| crystal | space group | functional | energy of formation [eV per atom] |
|---|---|---|---|
| CsAgBr4Cl6 | Cc | ML-r2SCAN+rVV10 | -0.60 |